Estimates from a network trained on simulations (not calculations):

a-Si0.54Al0.29Y0.17O1.287N0.322; an ML model of a learned potential; density 3.13 g/cm³
2L-Sb4Te3S3; ML-r2SCAN+rVV10 (remark: this method failed a lab check); work of separation 0.301 J/m²
amorphous Si6Sb7Te87; an ML model of a learned potential; density 5.66 g/cm³
Ba4As2O(110) on PbCl2(100); ML-r2SCAN+rVV10 with HSE06 band edges; valence offset (film less substrate) 3.52 eV
C14H9BrN2 (space group P2_1); ML-r2SCAN+rVV10; mean electron mass 5.9 m_e
Mn2Fe2Si6O19 (space group C2/m), Mg substituting for Si; ML-HSE06 (remark: further charges may be stable); transition level above valence band (+1/0) 0.47 eV
Ga0.9375In0.0625N/In0.1875Al0.6875Ga0.125N interface, pseudomorphic on In0.3125Ga0.6875N(0001); ML-HSE06 + SOC (remark: this method failed a lab check); hole barrier from the first layer into the second 0.28 eV
Sr3FeP2O9 (space group C2/m); ML-r2SCAN+U; hole mass 19.8 m_e